According to ML-r2SCAN+rVV10, amorphous (ZnO)0.71(Ta2O5)0.29 (remark: a learned potential made the glass) has an energy of formation ΔEf of -2.45 eV atom⁻¹.

At the ML-r2SCAN+rVV10 level, amorphous Ge36Te54Se10 (remark: a learned potential made the glass) shows an energy of formation ΔEf of 0.02 eV atom⁻¹.

At the ML-r2SCAN+rVV10 level, amorphous Ga20In13Ge5Te62 (remark: a learned potential made the glass) shows an energy of formation ΔEf of -0.23 eV atom⁻¹.

At the ML-r2SCAN+rVV10 level, amorphous Ga2O3–Al2O3 (85 mol% Ga2O3, 15 mol% Al2O3) (remark: a learned potential made the glass) shows an energy of formation ΔEf of -2.18 eV atom⁻¹.